Rough figures, taken from calculations and perturbed at random.

Within the approximate r²SCAN approximation, the interface segregation energy with respect to a bulk-like site in InP for N_As or N_P at the In0.5Al0.5As/InP(001) interface (0.72 x 10^14 cm^-2) takes the value about -0.36 eV.
The approximate r2SCAN+rVV10 with HSE06 band edges result for the valence band offset ΔEv (positive if lower in GeO2) of I-42d CuAlSe2(101) on P42/mnm GeO2(110) is 3.4 eV.
Our approximate HSE06 with spin–orbit coupling estimate of the E_seg relative to the bulk for S for Si in the film (site 24, with 7 Ti and 2 Si as neighbours) at a contact of amorphous Ti0.50Si0.50 on Si, wide sample 6 is about -2.22 eV.
[approximate HSE06 with spin–orbit coupling] The valence band offset ΔEv (positive if lower in In0.125Ga0.875P) for Al0.125Ga0.875P/In0.125Ga0.875P on Al0.125Ga0.875P(001) is about -0.15 eV.
In this work, the n-type barrier height for ErS on Si(111) (remark: this method failed its lab check; 4f levels left out) at the approximate r2SCAN with HSE06 band edges level is about 0.52 eV.
Entry for Pbam Bi2Al4O9(001) on Pbca ZnSb(100): approximate r2SCAN+rVV10 with HSE06 band edges conduction band offset ΔEc (positive if lower in ZnSb) = 0.85 eV.
Q: What is the approximate r²SCAN ε(-2/-3) − Ev for the complex formed by a carbon-on-oxygen substitution and a boron-on-silicon substitution in alpha-quartz silicon dioxide (P3221, No. 154) (remark: B_Si–C_O(-3) has rearranged away from the named sites; B_Si–C_O(-3) may not be converged)? A: 4.88 eV.
Our approximate r2SCAN+rVV10 with HSE06 band edges estimate of the p-type barrier height for Fm-3m Au(111) on P-3m1 La2O3(0001) (remark: this method failed a lab check: a barrier's change between two metals on one substrate) is 1.6 eV.
At the approximate r²SCAN level, the lowest site segregation energy ΔE_seg for Hg in the Ag matrix (T = 650 K) is about -0.49 eV.
The value we adopt for the approximate HSE06 (VASP, unrelaxed) E_seg relative to the bulk of P for Si in the film (site 19, with 7 Ti and 2 Si as neighbours) at a contact of amorphous Ti0.50Si0.50 on Si, wide sample 5 is about -1.13 eV.
The approximate HSE06 (VASP, unrelaxed, datasets: semicore) functional places the ΔSBH for electrons for Ga for Si in plane 3 (site 1, with 3 Ge and 1 Si as neighbours) at a contact of amorphous Ti0.50(Si,Ge)0.50 on Si0.5Ge0.5, sample 4 at 0.41 eV.
Using approximate r²SCAN, we find that the Em (3D) for vacancy-mediated zinc diffusion on the cobalt sublattice in CoSi2 (cobalt disilicide) (Fm-3m, No. 225, fluorite-type) is 3.50 eV.
For reference, the approximate HSE06 binding energy for neutral pair from neutral constituents (positive = bound) for the complex formed by a hydrogen interstitial and an yttrium-on-zirconium substitution in ZrSiO4 (zirconium orthosilicate) (I41/amd, No. 141) is 6.5 eV.
For a system consisting of the gallium dopant occupying germanium site 11, surrounded by 5 Ti, 2 Ge and 1 Si, in the film of an a-Ti0.50(Si,Ge)0.50-on-Si0.5Ge0.5 contact (sample 11), the approximate r2SCAN (VASP, relaxed) ΔSBH for electrons is about -0.02 eV.
Question: For TiNBr on arsenene (remark: unreliable, as it has next to no gap), what is the conduction band offset ΔEc (positive if lower in arsenene) in approximate r2SCAN+rVV10 with HSE06 band edges? Answer: about -1.27 eV.
The approximate HSE06 with spin–orbit coupling number for the E_seg relative to the bulk of substitutional Se on Si site 1 (3 Ge and 1 Si neighbors) in layer 3 of the a-Ti0.33(Si,Ge)0.67/Si0.5Ge0.5 interface (sample 4) is about -1.06 eV.
Question: For the complex formed by a scandium monovacancy and a silicon-on-scandium substitution in cubic scandium(III) oxide, what is the metastable ε(-1/-2) − Ev in approximate HSE06? Answer: 1.02 eV.
